Properties predicted by machine learning for possibly hypothetical materials (not first-principles results):

Q: What does ML-r2SCAN+rVV10 give for GaGeSe in C222_1, #20 (remark: without LO-TO splitting)?
A: The highest zone-center phonon frequency is 307 cm⁻¹.

Task: estimate the ML-r2SCAN+rVV10 result for In2NiSe4 in P1, #1.
Answer: mean electron effective mass 1.94 electron masses

Q: What does ML-r2SCAN give for Pt5Ni3B3 in I4_1md, #109?
A: The bulk modulus is 242 GPa.

Task: estimate the ML-r2SCAN result for Zr2SSe2 in R-3m, #166.
Answer: shear modulus 22.2 GPa